Properties predicted by machine learning.

We ran ML-r2SCAN, of the electrons alone, at long wavelengths on rhombohedral CrNaSe₂ (R3̄m, #166) and found that its RI is 2.87.

We ran ML-HSE06 on monoclinic potassium peroxodisulfate (P2₁/c, #14) and found that its RI is 1.479.

When hexagonal Rh₂ZnSe₃S (P6₃mc, #186) is calculated with ML-HSE06, the RI is 3.45.

When orthorhombic barium zinc oxide (Cmcm, #63) is calculated with ML-r2SCAN, of the electrons alone, at long wavelengths, the RI is 2.03.

When tetragonal TiCoZnO₄ (P4₁22, #91) is calculated with ML-HSE06, the RI is 2.13.

We ran ML-PBE0, of the electrons alone, at long wavelengths on monoclinic AlLa₅Si₆O₂₁ (C2, #5) and found that its RI is 1.75.

When TiFeIrGa (F-43m) is calculated with ML-HSE06, the RI is 5.13.

We ran ML-r²SCAN on monoclinic barium hexafluorohafnate (P2₁/c, #14) and found that its RI is 1.538.

We ran ML-r²SCAN on monoclinic AgYMg₂S₄ (P2/m, #10) and found that its RI is 2.45.

When CaFe2O4-type strontium yttrate is calculated with ML-r2SCAN and HSE06, the RI is 1.92.

When Li4CoMnO6 (C2) is calculated with ML-r2SCAN+U and HSE06, the RI is 2.20.

When Al3Ac7O14 (P2/m) is calculated with ML-r2SCAN+U and HSE06, the RI is 2.03.

When orthorhombic Fe₃Cs₅O₆ (Immm, #71) is calculated with ML-HSE06, the RI is 1.86.

When tetragonal TaGaSr₂N₄ (I4̄, #82) is calculated with ML-HSE06, of the electrons alone, at long wavelengths, the RI is 2.27.

We ran ML-HSE06 on tetragonal ThAg₄Se₄ (I4̄2m, #121) and found that its RI is 2.70.

We ran ML-r²SCAN on orthorhombic vanadium trifluoride oxide (P2₁2₁2₁, #19) and found that its RI is 1.71.

We ran ML-r²SCAN on monoclinic Cr₂V₆Ba₇Si₃O₃₄ (C2/m, #12) and found that its RI is 1.87.

We ran ML-r2SCANh, of the electrons alone, at long wavelengths on NdKTe2 (P-421m) and found that its RI is 2.46.

When C16H16N2OS (P-1) is calculated with ML-HSE06, the RI is 1.73.

When cubic SrBa₂SO₆ (Fm3̄m, #225) is calculated with ML-r²SCAN, the RI is 1.89.

When monoclinic OsAg₃F₇ (Cm, #8) is calculated with ML-PBEsol+U, the RI is 1.89.

When triclinic MoSr₃O₆ (P1̄, #2) is calculated with ML-HSE06, the RI is 1.96.

When rhombohedral V₃Ca₄O₇ (R3̄, #148) is calculated with ML-r2SCAN+U and HSE06, the RI is 2.06.

When orthorhombic Li₃POSe₃ (Cmc2₁, #36) is calculated with ML-r²SCAN, the RI is 2.06.